# Machine-learning estimates for possibly hypothetical materials (not simulated directly)

| Formula | Functional | n-type barrier height [eV] |
|---|---|---|
| Pb(111)–SnO2(101) interface | ML-r²SCAN+rVV10 with HSE06 band edges | -0.24 |